Surrogate-model predictions

According to surrogate r2SCAN+rVV10, Fm-3m TiC(100) on Pm-3m RbGeI3(100) (remark: this method failed a lab check: work of separation) has a work of separation W$_{sep}$ of 0.45 J m-2.

According to surrogate r2SCAN+rVV10, an orthorhombic diniobium carbide (100)/tetragonal ruthenium dioxide (110) junction has a work of separation W$_{sep}$ of 4.11 J m-2.

At the surrogate r2SCAN+rVV10 level, Fm-3m Ir(110) on Im-3m Mo(100) shows a work of separation W$_{sep}$ of 5.79 J m-2.

According to surrogate r2SCAN+rVV10, Al$_{3}$Sc (111) deposited on palladium monosilicide (011) (remark: this method has passed no lab check, and failed one on pairs that react) has a work of separation W$_{sep}$ of 2.57 J m-2.

At the surrogate r2SCAN+rVV10 level, cadmium (0001) deposited on TaN-terminated ε-TaN-type tantalum nitride (11$\bar{2}$1) (remark: this method has passed no lab check, and failed one on pairs that react) shows a work of separation W$_{sep}$ of 1.71 J m-2.

At the surrogate r2SCAN+rVV10 level, a rhombohedral SmSI (0001)/cubic potassium selenide (111) junction shows a work of separation W$_{sep}$ of 0.21 J m-2.

According to surrogate r2SCAN+rVV10, a hexagonal Hf$_{5}$Al$_{3}$N (10$\bar{1}$0)/hexagonal LaZn$_{5}$ (10$\bar{1}$0) junction has a work of separation W$_{sep}$ of 2.8 J m-2.

According to surrogate r2SCAN+rVV10, a hexagonal Pt$_{2}$Si$_{3}$ (10$\bar{1}$0)/cubic strontium titanate (100) junction (remark: this method failed a lab check: work of separation) has a work of separation W$_{sep}$ of 1.47 J m-2.

At the surrogate r2SCAN+rVV10 level, a monoclinic aluminum niobate (20$\bar{1}$)/orthorhombic bismuth oxysulfide (021) junction shows a work of separation W$_{sep}$ of 1.07 J m-2.

At the surrogate r2SCAN+rVV10 level, RuAl(110) on KCl(110) (rock salt structure) (remark: this method failed a lab check: a work of adhesion's change between two substrates) shows a work of separation W$_{sep}$ of 0.48 J m-2.

At the surrogate r2SCAN+rVV10 level, a cubic TiRu (110)/orthorhombic Ba$_{2}$ZnBi$_{2}$ (011) junction (remark: this method failed a lab check: work of separation) shows a work of separation W$_{sep}$ of 1.97 J m-2.

According to surrogate r2SCAN+rVV10, a monoclinic Pt$_{5}$Se$_{4}$ (001)/rhombohedral aluminum fluoride (10$\bar{1}$4) junction (remark: this method failed a lab check: work of separation) has a work of separation W$_{sep}$ of 0.46 J m-2.

At the surrogate r2SCAN+rVV10 level, Cm AlGa3N4(010) [wurtzite (11-20)] on Pnma NaMgF3(010) shows a work of separation W$_{sep}$ of 1.6 J m-2.

At the surrogate r2SCAN+rVV10 level, a cubic LaZn (100)/cubic copper (111) junction shows a work of separation W$_{sep}$ of 2.7 J m-2.

According to surrogate r2SCAN+rVV10, a cubic iridium (111)/hexagonal tantalum digermanide (10$\bar{1}$1) junction has a work of separation W$_{sep}$ of 4.1 J m-2.

According to surrogate r2SCAN+rVV10, a cubic ErMg (111)/rhombohedral LiRhO$_{2}$ (0001) junction (remark: this method failed a lab check: work of separation) has a work of separation W$_{sep}$ of 2.81 J m-2.

According to surrogate r2SCAN+rVV10, a cubic copper (100)/rhombohedral barium hexafluorostannate (01$\bar{1}$2) junction (remark: this method failed a lab check: work of separation) has a work of separation W$_{sep}$ of 0.48 J m-2.

According to surrogate r2SCAN+rVV10, Pm-3m LaCd(111) on Fm-3m ScSe(100) has a work of separation W$_{sep}$ of 1.07 J m-2.

At the surrogate r2SCAN+rVV10 level, R-3m HgIn(10-14) on Fd-3m Bi2Ir2O7(111) shows a work of separation W$_{sep}$ of 1.55 J m-2.

According to surrogate r2SCAN+rVV10, titanium nitride (001) deposited on N-terminated Ti$_{3}$AlN (001) (remark: this method has passed no lab check, and failed one on pairs that react) has a work of separation W$_{sep}$ of 2.65 J m-2.

At the surrogate r2SCAN+rVV10 level, cobalt aluminide (110) deposited on Al-terminated lithium aluminate (101) (remark: this method failed a lab check: a work of adhesion's change between two substrates) shows a work of separation W$_{sep}$ of 1.59 J m-2.

At the surrogate r2SCAN+rVV10 level, a tetragonal Sr$_{2}$Nb$_{5}$O$_{9}$ (001)/hexagonal trititanium aluminide (0001) junction shows a work of separation W$_{sep}$ of 2.35 J m-2.

According to surrogate r2SCAN+rVV10, a cubic VTc (111)/rhombohedral PtCoO$_{2}$ (0001) junction has a work of separation W$_{sep}$ of 6.38 J m-2.

At the surrogate r2SCAN+rVV10 level, P63/mmc Mg(10-10) on I4/mmm Sr2ZnN2(110) (remark: this method failed a lab check: work of separation) shows a work of separation W$_{sep}$ of 1.14 J m-2.

At the surrogate r2SCAN+rVV10 level, barium (110) deposited on vanadium carbide (001) (remark: this method has passed no lab check, and failed one on pairs that react) shows a work of separation W$_{sep}$ of 1.61 J m-2.

At the surrogate r2SCAN+rVV10 level, a monoclinic titanium trisulfide (001)/cubic silver hexafluoroantimonate (110) junction shows a work of separation W$_{sep}$ of 0.22 J m-2.

At the surrogate r2SCAN+rVV10 level, a tetragonal Pd$_{4}$Se (001)/cubic YRh$_{2}$ (100) junction shows a work of separation W$_{sep}$ of 4.47 J m-2.

At the surrogate r2SCAN+rVV10 level, an orthorhombic scandium monogermanide (010)/cubic lanthanum (110) junction shows a work of separation W$_{sep}$ of 1.79 J m-2.

According to surrogate r2SCAN+rVV10, P-4m2 AlInP2(100) [zincblende (110)] on Pbcn CaNb2O6(100) has a work of separation W$_{sep}$ of 0.61 J m-2.

According to surrogate r2SCAN+rVV10, a cubic beryllium selenide (110)/cubic zinc telluride (100) junction has a work of separation W$_{sep}$ of 0.35 J m-2.

According to surrogate r2SCAN+rVV10, a cubic carbon (111)/trigonal calcium magnesium nitride (0001) junction has a work of separation W$_{sep}$ of 1.84 J m-2.

According to surrogate r2SCAN+rVV10, R-3m LiPb(10-11) on R-3m GeSb2Te4(0001) (remark: this method failed a lab check: work of separation) has a work of separation W$_{sep}$ of 0.86 J m-2.